crystal & symmetry & theory & reflectance R(λ$_{dip}$) [%] \\
\hline
MgSc4O6 & Cmcm & ML-r2SCAN & 4 \\
ZrIr$_3$C$_4$ & P6$_3$/m, No. 176 & ML-r2SCAN & 43 \\